LaCuMgS3 (Cmcm), T = 300 K by ML-DFT-r2SCAN -> isotopically pure κ_ph 1.9 W/m-K
Cs4BaCa3Sb3AsO12 (R3), temperature: 300 by ML-DFT-r2SCAN -> average lattice thermal conductivity κ_L at room temperature without isotope scattering (Boltzmann transport equation, r2SCAN) 0.7 W/m-K
LaSb3S6 (P2_1/m), T = 300 K by ML-r2SCAN+rVV10 -> isotopically pure κ_ph 1.4 W/m-K
NaAlS2 (P4_12_12), T = 300 K by ML-DFT-r2SCAN -> isotopically pure κ_ph 1.4 W/m-K
MgAs2O4 (P4_2/mbc), T = 300 K by ML-DFT-r2SCAN -> isotopically pure κ_ph 7 W/m-K
BaSr2Ga6O12 (P-6), T = 300 K by ML-DFT-r2SCAN -> isotopically pure κ_ph 4 W/m-K
Ca3GeSe3S (Pmn21) by ML-r2SCAN+rVV10 -> average lattice thermal conductivity κ_L at room temperature without isotope scattering (Boltzmann transport equation, r2SCAN) 2.7 W/m-K
Sr2GeSe2S2 (Ama2), T = 300 K by ML-r2SCAN+rVV10 -> isotopically pure κ_ph 1.1 W/m-K
Na7AcLa8Mg7H48 (P2_1), T = 300 K by ML-DFT-r2SCAN -> isotopically pure κ_ph 2.4 W/m-K
Na2CdAl4Si4O16 (Iba2), T = 300 K by ML-DFT-r2SCAN -> isotopically pure κ_ph 2.7 W/m-K
YWS3 (Pm), T = 300 K by ML-DFT-r2SCAN -> isotopically pure κ_ph 4 W/m-K
KPrPdO3 (C2/m), T = 300 K by ML-DFT-r2SCAN -> isotopically pure κ_ph 4 W/m-K
C7H5AgN4 (P2_1/c), T = 300 K by ML-DFT-r2SCAN -> isotopically pure κ_ph 1.0 W/m-K
Sr3IrO6 (R-3), T = 300 K by ML-DFT-r2SCAN -> isotopically pure κ_ph 6 W/m-K
AgGaS2 (I-42d) by ML-DFT-r2SCAN -> average lattice thermal conductivity κ_L at room temperature without isotope scattering (Boltzmann transport equation, r2SCAN) 1.0 W/m-K
BiMoO4I (P-1) by ML-DFT-r2SCAN -> average lattice thermal conductivity κ_L at room temperature without isotope scattering (Boltzmann transport equation, r2SCAN) 1.0 W/m-K
LaMnPO (P4/nmm), T = 300 K by ML-DFT-r2SCAN -> isotopically pure κ_ph 13 W/m-K
SrMgHf2N4 (Cmcm), T = 300 K by ML-DFT-r2SCAN -> isotopically pure κ_ph 6 W/m-K
BaTiTeO6 (P-31c), T = 300 K by ML-DFT-r2SCAN -> isotopically pure κ_ph 5 W/m-K
CsAlS4 (P-1) by ML-r2SCAN+rVV10 -> average lattice thermal conductivity κ_L at room temperature without isotope scattering (Boltzmann transport equation, r2SCAN) 1.0 W/m-K
CrNiSn2F13 (P-31c), T = 300 K by ML-r2SCAN+U -> isotopically pure κ_ph 4 W/m-K
BaAl2Sn2O8 (P2_1/c), T = 300 K by ML-DFT-r2SCAN -> isotopically pure κ_ph 3.1 W/m-K
CuHgCdScSe4 (I-4), temperature: 300 by ML-DFT-r2SCAN -> average lattice thermal conductivity κ_L at room temperature without isotope scattering (Boltzmann transport equation, r2SCAN) 0.9 W/m-K
KNbO2F2 (Ama2), T = 300 K by ML-DFT-r2SCAN -> isotopically pure κ_ph 2.0 W/m-K
Ca3Mo2O9 (Fddd), T = 300 K by ML-DFT-r2SCAN -> isotopically pure κ_ph 1.5 W/m-K
Ga6FeHg3HSe11 (P2_1/c), temperature: 300 by ML-r2SCAN+rVV10 -> average lattice thermal conductivity κ_L at room temperature without isotope scattering (Boltzmann transport equation, r2SCAN) 0.7 W/m-K
K5CaNi6O12 (P1), at 300 K by ML-r2SCAN+U -> isotopically pure κ_ph 1.8 W/m-K
CaB4O7 (Cmcm), at 300 K by ML-DFT-r2SCAN -> isotopically pure κ_ph 14 W/m-K
SrLaTa2Al7N12 (Pc), T = 300 K by ML-DFT-r2SCAN -> isotopically pure κ_ph 6 W/m-K
Zn2MoO5 (C2), at 300 K by ML-DFT-r2SCAN -> isotopically pure κ_ph 2.2 W/m-K
BiSb7(PO4)8 (Cm), at 300 K by ML-DFT-r2SCAN -> isotopically pure κ_ph 1.0 W/m-K
CoFeF6 (P-1), T = 300 K by ML-r2SCAN+U -> isotopically pure κ_ph 6 W/m-K